# Learned estimates of DFT results for possibly hypothetical materials (not first-principles results)

* Be3N2 (Pmma): ML-DFT-r2SCAN energy of formation -1.1 eV per atom
* F5LaSr (P31c, no. 159): ML-DFT-HSE06 predicted band gap 9.1 eV
* a-Al-P-Sb (37 at.% P and 22 at.% Sb, balance Al): ML-r2SCAN+rVV10 (remark: a learned potential made the glass) formation energy -0.4 eV/atom
* Ba4O20PdSn7 (C2/m, no. 12): ML-DFT-r2SCAN bulk modulus 100 GPa
* BaGe2OPd3 (Pmma, no. 51): ML-DFT-HSE06 predicted band gap 0.0 eV
* film of WGe2 on BAs(001): ML-DFT-r2SCAN interface energy 1.3 J/m²
* tetragonal Ta2B(001)/hexagonal MnTe(10-12) interface: ML-r2SCAN+rVV10 with HSE06 band edges (remark: this method failed a lab check) electron barrier 0.5 eV
* (30-2)-oriented BaF7MoZn surface (P2_1/c, no. 14), from the bulk band edges: ML-DFT-HSE06 ionization potential 6.6 eV